# Approximate values from a learned model (not simulated directly)

When AsAuSc (#194) is calculated with ML-DFT-r2SCAN, the longitudinal wave speed cL is 3.95 km/s. When La4SiAsS2 (P2/m) is calculated with ML-r²SCAN+rVV10, the longitudinal wave speed cL is 4.92 km/s. When Ni2CuSbZn4 (R-3m) is calculated with ML-DFT-r2SCAN, the longitudinal wave speed cL is 4.30 km/s. We ran ML-DFT-r2SCAN on Al3Ca3Rh (#8) and found that its longitudinal wave speed cL is 5.16 km/s.